Learned estimates of DFT results for real and hypothetical materials

ML-r²SCAN+rVV10 predicts that amorphous Si71Ge18Sb11 oxide (remark: a learned potential made the glass) has a formation energy per atom (E_form) of -2.58 eV per atom.
ML-r²SCAN+rVV10 gives amorphous Hf30Se45La25 (remark: a learned potential made the glass) a formation energy per atom (E_form) of -1.46 eV per atom.
ML-r²SCAN+rVV10 predicts that a-Se0.68Ge0.24Sb0.08 (remark: a learned potential made the glass) has a formation energy per atom (E_form) of -0.18 eV per atom.
ML-r²SCAN+rVV10 predicts that a-Ti0.45Si0.29Nb0.26O2.13 (remark: a learned potential made the glass) has a formation energy per atom (E_form) of -3.05 eV per atom.
ML-r²SCAN+rVV10 predicts that a-Hf0.35Sc0.34Zr0.22Al0.09O1.78 (remark: a learned potential made the glass) has a formation energy per atom (E_form) of -3.70 eV per atom.
ML-r²SCAN+rVV10 predicts that a-Si0.45Nb0.34La0.21O2.06 (remark: a learned potential made the glass) has a formation energy per atom (E_form) of -3.10 eV per atom.
ML-r2SCAN gives amorphous Fe0.52B0.28Co0.16Ta0.04 alloy (remark: a learned potential made the glass) a formation energy per atom (E_form) of -0.03 eV per atom.
ML-r²SCAN+rVV10 gives a-Hf0.71Sc0.22La0.07O1.86 (remark: a learned potential made the glass) a formation energy per atom (E_form) of -3.76 eV per atom.
ML-r2SCAN predicts that amorphous Fe0.56Ta0.3Si0.14 alloy (remark: a learned potential made the glass) has a formation energy per atom (E_form) of -0.02 eV per atom.
ML-r²SCAN+rVV10 predicts that amorphous B41Hf31Y28 oxide (remark: a learned potential made the glass) has a formation energy per atom (E_form) of -3.36 eV per atom.
ML-r²SCAN+rVV10 gives a-Si0.72Sn0.28 (remark: a learned potential made the glass) a formation energy per atom (E_form) of 0.22 eV per atom.
ML-r²SCAN+rVV10 gives amorphous titanium silicon aluminum zirconium oxynitride (Si/(Ti+Si+Al+Zr) = 0.26, Al/(Ti+Si+Al+Zr) = 0.21, Zr/(Ti+Si+Al+Zr) = 0.13, N/(N+O) = 0.5) (remark: a learned potential made the glass) a formation energy per atom (E_form) of -2.27 eV per atom.
ML-r²SCAN+rVV10 gives a-Se0.52Zr0.25Te0.23 (remark: a learned potential made the glass) a formation energy per atom (E_form) of -0.80 eV per atom.
ML-r²SCAN+rVV10 predicts that a-C0.43Co0.36Ta0.21 (ρ = 2.302 g/cm³) (remark: a learned potential made the glass) has a formation energy per atom (E_form) of 0.18 eV per atom.
ML-r²SCAN+rVV10 predicts that amorphous zirconium hafnium aluminum oxynitride (Hf/(Zr+Hf+Al) = 0.34, Al/(Zr+Hf+Al) = 0.28, N/(N+O) = 0.08) (remark: a learned potential made the glass) has a formation energy per atom (E_form) of -3.39 eV per atom.
ML-r²SCAN+rVV10 gives a-Zn0.64Ga0.2Si0.16O1.26 (remark: a learned potential made the glass) a formation energy per atom (E_form) of -1.96 eV per atom.
ML-r2SCAN predicts that amorphous Fe53Ni28B12P7 (remark: a learned potential made the glass) has a formation energy per atom (E_form) of -0.05 eV per atom.
ML-r²SCAN+rVV10 gives a-Se0.67As0.17Te0.16 (remark: a learned potential made the glass) a formation energy per atom (E_form) of 0.06 eV per atom.
ML-r²SCAN+rVV10 gives a-Te0.52In0.29Ge0.19 (remark: a learned potential made the glass) a formation energy per atom (E_form) of -0.16 eV per atom.
ML-r²SCAN+rVV10 gives a-As0.47Fe0.34P0.19 (remark: a learned potential made the glass) a formation energy per atom (E_form) of -0.07 eV per atom.
ML-r²SCAN+rVV10 gives amorphous Zr76Te24 oxide (remark: a learned potential made the glass) a formation energy per atom (E_form) of -3.02 eV per atom.
ML-r2SCAN gives amorphous Fe0.81B0.14Ta0.05 alloy (remark: a learned potential made the glass) a formation energy per atom (E_form) of 0.07 eV per atom.
ML-r2SCAN predicts that amorphous Cu68Pd20Nb12 (remark: a learned potential made the glass) has a formation energy per atom (E_form) of 0.04 eV per atom.
ML-r²SCAN+rVV10 predicts that a-Te0.44S0.37Si0.11Ge0.08 (remark: a learned potential made the glass) has a formation energy per atom (E_form) of -0.19 eV per atom.